A fitted model's guesses for real and hypothetical materials

Formula, Symmetry, System, Theory, Remark, Result
a-Si33Mg5.8O39.8N21.4, -, -, ML-r²SCAN with HSE06's shift, a learned potential made the glass; this method failed a lab check, estimated Tauc gap 5.4 eV
"PbSnO3–BiGa0.5In0.5O3 heterointerface, (001) orientation, at the in-plane lattice constant of BiScO3", -, -, an ML model of a dielectric-dependent hybrid + SOC, this method failed a lab check, hole barrier from the first layer into the second -0.2 eV
tetragonal Ba2ZrO4(110) on kesterite Cu2ZnSnS4(100), -, -, ML-r²SCAN+rVV10, this method failed a lab check, work of separation 0.9 J/m²
CuPt2Si4, Cc, -, ML-r2SCAN, -, formation energy -0.4 eV/atom
Tb2As3P5O23, C2/c, -, "ML-HSE06 with spin-orbit coupling where it matters, over all directions", -, mean electron effective mass 1.2 m_e
SrLa2GeO6, R-3, substitutional magnesium impurity at the lanthanum site (Mg_{La}), ML-r²SCAN with HSE06 band edges, further charges may be stable, transition level above valence band (0/-1) 1.0 eV
Sr2GaSiP, P21/m, "Ag on Sr's site, in the growth that favours it most", ML-r²SCAN+rVV10 with HSE06 band edges, further charges may be stable, formation energy with Fermi level in mid gap 2.2 eV
Zr3Sr on amorphous Al2O3, -, -, ML-r2SCAN, a learned potential made the glass, unrelaxed work of separation 2.5 J/m²